Neural-network predictions for possibly hypothetical materials (not calculations):

ML-r2SCAN run on monoclinic Sc2MnSi2 (No. 12) finished: vibrational free energy at 100 K = 43.6 meV per atom
ML-r2SCAN+rVV10 run on hexagonal Li2MnSn10Se16S4 (No. 187) finished: vibrational free energy at 100 K = 21.0 meV per atom